At the ML-r2SCAN+rVV10 level, InNRhSr2 in P21/m shows a Drude plasma energy ħΩ_p of 3.28 eV.
At the ML-r2SCAN+rVV10 level, GaNb2Sr3Y3 in I4mm shows a Drude plasma energy ħΩ_p of 2.09 eV.
According to ML-r2SCAN, As2PdY6 in P-62m has a Drude plasma energy ħΩ_p of 2.03 eV.
According to ML-r2SCAN, Bi13CuGaPSb2 in Cmcm has a Drude plasma energy ħΩ_p of 4.20 eV.
According to ML-r2SCAN, CrCuGaNi in C2/m has a Drude plasma energy ħΩ_p of 3.30 eV.
At the ML-r2SCAN level, AlGaLa2 in P42/nnm shows a Drude plasma energy ħΩ_p of 3.39 eV.
At the ML-r2SCAN level, Al4NiTm in P31m shows a Drude plasma energy ħΩ_p of 3.93 eV.
At the ML-r2SCAN level, Nb2Pd8Zr in C2/m shows a Drude plasma energy ħΩ_p of 2.94 eV.
At the ML-r2SCAN level, AuSiZn2 in Amm2 shows a Drude plasma energy ħΩ_p of 6.54 eV.
At the ML-r2SCAN, from the Fermi surface level, Co5GaHgIrY4 in F-43m shows an average plasma frequency of 2.13 eV.
At the ML-r2SCAN level, Ca10CrPd10Y8Zn2 in Imm2 shows a Drude plasma energy ħΩ_p of 2.11 eV.
At the ML-r2SCAN level, Mo2N9O2Sc4Ti6 in R-3m shows a Drude plasma energy ħΩ_p of 3.44 eV.
According to ML-r2SCAN, C3NbTa2 in P63/mmc has a Drude plasma energy ħΩ_p of 4.52 eV.
At the ML-r2SCAN level, VMoIrPt in Pmmm shows a Drude plasma energy ħΩ_p of 6.18 eV.
At the ML-r2SCAN level, Co3Hf2In2Se2Zn in Pm shows a Drude plasma energy ħΩ_p of 1.77 eV.
According to ML-r2SCAN, Ca8Ga2Bi in Immm has a Drude plasma energy ħΩ_p of 1.92 eV.
According to ML-r2SCAN, La2RhAu3Pt4 in P-4m2 has a Drude plasma energy ħΩ_p of 2.90 eV.
According to ML-r2SCAN+U, LaNi2O8Sr3 in Amm2 has a Drude plasma energy ħΩ_p of 2.28 eV.
According to ML-r2SCAN, Al6Rh9Ti2V3Zr10 in Cmmm has a Drude plasma energy ħΩ_p of 1.98 eV.
According to ML-r2SCAN, BaCa6Sr5 in C2/m has a Drude plasma energy ħΩ_p of 2.27 eV.
According to ML-r2SCAN, Fe3Ni18Sn2Ti6Zr4 in I-4m2 has a Drude plasma energy ħΩ_p of 2.13 eV.
According to ML-r2SCAN, HfMgSc2ZnGa in P63/mmc has a Drude plasma energy ħΩ_p of 2.81 eV.
At the ML-r2SCAN level, Ni3Sr2 in Cmce shows a Drude plasma energy ħΩ_p of 2.54 eV.
At the ML-r2SCAN level, Au6HfV in P4/mmm shows a Drude plasma energy ħΩ_p of 3.34 eV.